Machine-learning estimates, not calculations

- Pm-3m NbIr3(100) on Fm-3m LiBr(110): ML-estimated r2SCAN+rVV10 (remark: this method failed a lab check: work of separation) work of separation W_sep 0.88 J m⁻²
- Cmcm VB(010)/Pnma Ir3Si4(100) junction: ML-estimated r2SCAN+rVV10 work of separation W_sep 4.71 J m⁻²